# ML estimates for known or invented materials

ML-hybrid DFT (HSE06) gives CrBa₂O₅ (P1) a clamped-ion dielectric permittivity ε(∞) of 3.4.
ML-r2SCAN+U and HSE06 predicts that Ga(PO4)F (C2/c) has a clamped-ion dielectric permittivity ε(∞) of 2.7.